Estimates for ideal, clean interfaces

| Compound | Method | Remark | Result |
|---|---|---|---|
| F-43m BN(110) on a P2_13 FeSi(110) substrate | ML-r²SCAN+rVV10 | - | ideal work of separation (W_sep) 1.73 J/m2 |
| P6/mmm YGa2(10-11) on a Pnma PtSi(101) substrate | ML-r²SCAN+rVV10 | - | ideal work of separation (W_sep) 2.48 J/m2 |
| P-3m1 ZrTe2(0001) on a Pm-3m Ti3AlN(100) substrate | ML-r²SCAN+rVV10 | - | ideal work of separation (W_sep) 1 J/m2 |
| P21/c Sr2B2O5(100) on I41/amd CaCrO4(110) | ML-r²SCAN+rVV10 | - | ideal work of separation (W_sep) 0.65 J/m2 |
| P6_3/mmc Ru2B3(10-11) on a F-43m GaSb(100) substrate | ML-r²SCAN+rVV10 | this method failed a lab check: work of separation | ideal work of separation (W_sep) 2.13 J/m2 |
| Pnma LaGaO3(001) on a P4/nmm WO3(001) substrate | ML-r²SCAN+rVV10 | - | ideal work of separation (W_sep) 1.1 J/m2 |
| P6/mmm YCu5(0001) on a P6_3/mmc Ti(0001) substrate | ML-r²SCAN+rVV10 | - | ideal work of separation (W_sep) 4.23 J/m2 |
| I4/mmm MoSi2(001) on a P4_12_12 Ti5Si4(001) substrate | ML-r²SCAN+rVV10 | - | ideal work of separation (W_sep) 3.57 J/m2 |
| Pmmn RuB2(110) on a R3m NiS(11-20) substrate | ML-r²SCAN+rVV10 | - | ideal work of separation (W_sep) 2.25 J/m2 |
| AgMg(110)/MgF2(110) | ML-r²SCAN+rVV10 | this method failed a lab check: a work of adhesion's change between two substrates | separation work 0.61 J/m2 |
| Pnma TiSi(110) on an I-43d Bi4Si3O12(110) substrate | ML-r²SCAN+rVV10 | this method failed a lab check: work of separation | ideal work of separation (W_sep) 1.69 J/m2 |
| Pm-3m TmAu(100) on a Fm-3m Co(111) substrate | ML-r²SCAN+rVV10 | - | ideal work of separation (W_sep) 3.51 J/m2 |
| P2_1/c Pt5Se4(001) on a Fm-3m PtSn2(110) substrate | ML-r²SCAN+rVV10 | - | ideal work of separation (W_sep) 1.3 J/m2 |
| I4/mmm SrGa4(103) on a Pm-3m ScPt3(100) substrate | ML-r²SCAN+rVV10 | - | ideal work of separation (W_sep) 3.25 J/m2 |
| I4/mmm WSi2(110) on P63/mmc Ti2InN(0001) | ML-r²SCAN+rVV10 | - | ideal work of separation (W_sep) 4.91 J/m2 |
| Na(110)/VB(101) | ML-r²SCAN+rVV10 | this method has passed no lab check, and failed one on pairs that react | separation work 1.37 J/m2 |
| Mg(0001) on Nb2C(01−12) (anti-CdI2 structure) | ML-r²SCAN+rVV10 | this method has passed no lab check, and failed one on pairs that react | separation work 2.3 J/m2 |
| P6/mmm CoSn(10-10) on a Cmcm Zr3AlN(021) substrate | ML-r²SCAN+rVV10 | - | ideal work of separation (W_sep) 3.34 J/m2 |
| Ir(111)/TaC(110) | ML-r²SCAN+rVV10 | this method has passed no lab check, and failed one on pairs that react | separation work 5.15 J/m2 |
| Im-3m W(110) on a Pnma Ca2Ge(100) substrate | ML-r²SCAN+rVV10 | this method failed a lab check: work of separation | ideal work of separation (W_sep) 1.25 J/m2 |
| P4_12_12 Ti5Si4(100) on an I4/m Ti4O5(100) substrate | ML-r²SCAN+rVV10 | - | ideal work of separation (W_sep) 3.28 J/m2 |
| Fd-3m Bi2Ru2O7(111) on a R-3 BaSnF6(11-20) substrate | ML-r²SCAN+rVV10 | this method failed a lab check: work of separation | ideal work of separation (W_sep) 0.69 J/m2 |
| C2/m Ni3Sn4(100) on a Pnma NdBO3(100) substrate | ML-r²SCAN+rVV10 | this method failed a lab check: work of separation | ideal work of separation (W_sep) 1.3 J/m2 |
| P6_3/mmc Be(0001) on a P4/mbm Nb3B2(111) substrate | ML-r²SCAN+rVV10 | - | ideal work of separation (W_sep) 4.05 J/m2 |
| Pm-3m LaMg(100) on a P6/mmm LaZn5(10-10) substrate | ML-r²SCAN+rVV10 | - | ideal work of separation (W_sep) 2.32 J/m2 |
| I4_1md TaP(001) on an I4/mcm Cr5B3(001) substrate | ML-r²SCAN+rVV10 | - | ideal work of separation (W_sep) 5.49 J/m2 |
| Al(001)/anatase-type TiO2(001) | ML-r²SCAN+rVV10 | this method failed a lab check: a work of adhesion's change between two substrates | separation work 1.17 J/m2 |
| P-3m1 PtSe2(0001) on Pm-3m LaSn3(100) | ML-r²SCAN+rVV10 | - | ideal work of separation (W_sep) 1.18 J/m2 |
| F-43m ZnSe(111)B on a P-3m1 Ge2As2Te5(0001) substrate | ML-r²SCAN+rVV10 | - | ideal work of separation (W_sep) 0.41 J/m2 |
| C2/m TaSb2(001) on a P-4m2 CdZnTe2(112) [zincblende (110)] substrate | ML-r²SCAN+rVV10 | this method failed a lab check: work of separation | ideal work of separation (W_sep) 1.25 J/m2 |
| P63/mmc Ti(10-10) on Cmcm Nb2B3(010) | ML-r²SCAN+rVV10 | - | ideal work of separation (W_sep) 4.5 J/m2 |
| Pnma Pd3B(001) on a Cmcm TaB(111) substrate | ML-r²SCAN+rVV10 | - | ideal work of separation (W_sep) 4.13 J/m2 |